Machine-learning estimates, not calculations

Calculations on niobium at a silicon site next to phosphorus in place of one oxygen atom in alpha-quartz SiO2 (space group P3221) with ML-estimated HSE06 (remark: shallow levels aren't counted) yield a 0/-1 level relative to the VBM of 5.98 eV. Calculations on the N_O substitutional defect and the B_Ga substitutional defect on neighbouring sites in beta-Ga2O3 (space group C2/m) with ML-estimated HSE06 (remark: shallow levels aren't counted) yield a location of ε(+4/+3) above the valence band edge of 0.93 eV.